Task: estimate the ML model of a dielectric-dependent hybrid + SOC result for BiAl0.5Lu0.5O3/KTaO3 on SrZr0.5Ti0.5O3(001) (remark: this method failed a lab check).
Answer: valence band offset of BiAl$_{0.5}$Lu$_{0.5}$O$_3$ with respect to KTaO$_3$ 0.48 eV